The following values are all machine-learning estimates of the named functional's results, rather than calculations or measurements. Some random noise has been added.

Result for Bi(0001) on Ga2O3(100) (β-gallia structure) with a sheet density of 4.7e14 F atoms per cm² trapped beneath the film (remark: this method failed a lab check: a work of adhesion's change between two substrates), estimated r2SCAN+rVV10 level, relaxed adhesion energy (work per area to split the interface, minimized over which surface keeps the impurity): about 0.59 J/m2.
For a film of Au(111) on SrMoO4(001) (scheelite structure) with H at 13.8 atoms per nm² at the interface (remark: not checked against measurements), we find the estimated r2SCAN interfacial work of separation (both surfaces relaxed, impurity retained by the one that binds it more strongly) to be 0.1 J/m2.
The estimated r2SCAN+rVV10 result for the relaxed adhesion energy (work per area to split the interface, minimized over which surface keeps the impurity) of ZnO(10-10) (wurtzite structure) covered first with Cl at 6.0 atoms per nm² and then with W(110) (remark: this method failed a lab check: a work of adhesion's change between two substrates) is 0.44 J/m².
With exchange and correlation described by estimated HSE06, the full dissociation energy (cost of separating the cluster into a vacancy and individual dopants, all neutral) for the Sb3V cluster in Ge is 4.8 eV.
This section concerns a complex of an interstitial Ta atom and a single La atom replacing Ge at nearest-neighbour separation in SiGe (remark: all defects neutral), whose defect-pair binding energy in estimated HSE06 is about 2.31 eV.
The estimated HSE06 result for the pair dissociation energy (energy needed to split the neutral pair into isolated neutral defects) of the Ag_i defect directly beside the Li interstitial in crystalline InGaZnO4, with Ga and Zn ordered in rows is 0.95 eV.
Estimated HSE06 predicts the binding energy (energy released when two neutral defects form a neutral pair) for the first-neighbour pair formed by a single Si atom replacing Sc and a single O vacancy in Sc2O3 (Ia-3) to be -0.7 eV.
For a system consisting of In(101) on TaN-ended ε-Fe2N-type Ta2N(11-21) with 0.91 ML of B trapped beneath the film (remark: not checked against measurements), the estimated r2SCAN work of separation is 1.6 J/m2.
Estimated segregation energy per atom (most stable interface position minus a position inside the semiconductor) for one Cr atom in an interstitial position at the Si(111) face beneath a layer of RhGa (relaxed from COD 1540930) (remark: an idealized interface) (estimated r2SCAN): about -1.77 eV.
According to estimated r2SCAN+rVV10, the separation energy per unit area (after relaxation, impurity kept on the side that minimizes the energy) for W2C(111) (ζ-Fe2N structure) covered first with 4.8 B atoms per square nanometre and then with Tl(0001) (remark: this method has passed no lab check, and failed one on pairs that react) equals 1.6 J/m2.
Next is an extra Cl atom between lattice sites and a single Au interstitial side by side in Ge (Fd-3m), where estimated HSE06 puts the binding energy (energy released when two neutral defects form a neutral pair) at about 1.6 eV.
In this work, the defect-defect binding energy for the first-neighbour pair formed by Hf at a site normally held by Si and substitutional Cr on the Si site in Si (remark: all defects neutral) at the estimated HSE06 level is 1.9 eV.
For Cu(001) on B-ended TiB2(0001) (aluminium diboride structure) with C at 1/3 monolayer coverage trapped beneath the film (remark: this method has passed no lab check, and failed one on pairs that react), estimated r2SCAN+rVV10 gives the relaxed adhesion energy (work per area to split the interface, minimized over which surface keeps the impurity) as 3.4 J/m².
Using estimated r2SCAN+rVV10, we find that the relaxed separation work for a layer of NiAl(110) on a substrate of rock salt-type NbN(001) with an amount of C equivalent to 0.60 ML sandwiched between them (remark: this method has passed no lab check, and failed one on pairs that react) is 2.5 J/m2.
For a system consisting of Au occupying one Zn site in the first coordination shell of Re occupying one Zn site in ZnTe (F-43m), the estimated HSE06 binding energy (cost of moving the two defects far apart, all species neutral) is 2.1 eV.
For reference, the estimated HSE06 binding energy (neutral pair relative to its separate neutral parts, positive if bound) for H occupying one O site directly beside an extra Sc atom between lattice sites in zircon, ZrSiO4 is 1.4 eV.
Estimated HSE06 puts the binding energy (cost of moving the two defects far apart, all species neutral) for the 1NN complex of substitutional Nb with interstitial Zn in silicon at 3.3 eV.
